Surrogate-model predictions

{"compound": "Im-3m Mo(110) on P63/mmc Mo2GaC(0001)", "method": "ML-estimated r²SCAN+rVV10", "work of separation W_sep [J m⁻²]": 5.77}